MgGa₂GeN₄ (C2/c, #15) | ML-evGW0 | predicted band gap: 3.76 eV
Cs₂KNiP₂ (Imm2, #44) | ML-HSE06 | predicted band gap: 0.38 eV